* La2AcHg [P4/mmm]: ML-r2SCAN free-carrier plasma frequency 3.62 eV
* amorphous SiO2/HfO2 interface with 10.9×10¹⁴ beryllium atoms per cm² added as an oxide layer: ML-r2SCAN (remark: a learned potential made the glass; this method failed a lab check; the HfO2 is largely crystalline) ΔV_th 0.054 V
* Ac2Ag4InSn3 [P-4m2]: ML-r2SCAN bulk modulus B 70 GPa
* V10Si2Mo3 [R3]: ML-r2SCAN estimated band-gap energy 0.00 eV